Estimates, from a fitted model

Columns: ML-estimated bandgap [electron-volts]; ML-estimated Debye temperature θ_D [K]; ML-estimated formation enthalpy [eV/atom]; ML-estimated atomic volume [Å^3]; ML-estimated bulk modulus [GPa]
Pr0.98Sm0.02CuTeS: 1.30, 249, -1.37, 22.9, 68
TmCd$_{4}$B$_{3}$O$_{10}$: 3.71, 372, -2.28, 11.73, 120
Ga$_{0.2}$Al$_{0.8}$TlO$_{2}$ (R$\bar{3}$m, no. 166): 3.39, 275, -2.19, 15.65, 76
Pr$_{3}$I$_{3}$WO$_{6}$: 2.67, 238, -2.75, 20.0, 63
Bi$_{0.75}$Sb$_{1.25}$TeSe$_{2}$: 0.23, 179, -0.25, 29.1, 43
SiSn$_{0.95}$Ge$_{0.05}$: 0.84, 332, 0.03, 26.3, 65
Cs$_{2}$CuCl$_{2}$Br$_{2}$: 1.91, 122, -1.58, 33.9, 15
BaTi$_{0.9}$Si$_{3}$Ge$_{0.1}$O$_{9}$: 4.38, 556, -3.21, 13.27, 120
Mg(BrO$_{3}$)$_{2}$ (magnesium bromate): 5.49, 279, -0.62, 14.64, 21
Ag$_{2}$CuCl$_{4}$: 1.95, 152, -0.70, 22.0, 28
RbSi$_{2}$P$_{3}$: 1.68, 324, -0.49, 23.4, 39
Si0.4Ge0.6N2: 4.25, 989, -0.29, 8.62, 280
Tl2Ga2SnSe6: 1.83, 164, -0.58, 28.5, 24
(CH(OH$_{2}$)$_{2}$)$_{2}$SnI$_{6}$: 2.05, 148, -0.63, 19.40, 10
In$_{0.84}$Li$_{0.15}$Te$_{0.85}$: 0.81, 167, -0.45, 31.0, 29
CsIn$_{0.92}$Tl$_{0.08}$As$_{2}$O$_{7}$: 3.76, 307, -1.70, 16.13, 54
NbSnO$_{4}$: 2.49, 412, -2.40, 12.66, 120
Na$_{2.82}$K$_{0.18}$MoO$_{4}$F (Pnma, no. 62): 4.73, 346, -2.32, 15.05, 39
NaIn$_{0.8}$Fe$_{0.2}$O$_{2}$: 2.72, 439, -1.86, 12.07, 110
Zn$_{0.1}$Mn$_{0.9}$Ga$_{2}$Se$_{4}$: 2.53, 238, -0.79, 24.7, 44
Ru$_{0.6}$Zr$_{0.4}$O$_{2}$: 0.76, 536, -2.16, 10.84, 230
Cs$_{3}$V$_{2}$H$_{3}$O$_{12}$ (P2$_{1}$/c, no. 14): 2.60, 204, -1.52, 16.15, 21
RbBiTe$_{2.7}$Mo$_{0.3}$O$_{8}$: 3.11, 231, -1.38, 16.96, 37
Pb$_{2}$Ta$_{2}$O$_{7}$ (lead pyrotantalate): 3.24, 319, -2.43, 14.11, 120
Zn$_{0.1}$Ni$_{0.9}$P$_{2}$H$_{2}$O$_{7}$ (P2$_{1}$/c, no. 14): 4.99, 518, -1.97, 10.39, 60
K$_{2}$MgGe$_{2}$O$_{6}$: 5.18, 419, -2.26, 14.51, 66
KMg$_{4}$Ga$_{5}$Se$_{12}$: 2.60, 219, -1.10, 25.2, 34
NdHo$_{3}$S$_{6}$: 2.31, 283, -2.36, 22.8, 79
Na0.99Cr0.84Ti1.16O4: 2.12, 586, -2.80, 11.03, 130
Cd$_{0.1}$Zn$_{0.9}$Se: 2.52, 262, -0.85, 23.3, 63
Tl$_{3}$Bi$_{0.65}$Sb$_{1.35}$Br$_{9}$ (P$\bar{3}$m1, no. 164): 2.27, 116, -0.77, 34.2, 17
Ag$_{2}$GeSe$_{2}$S: 1.41, 178, -0.26, 23.9, 47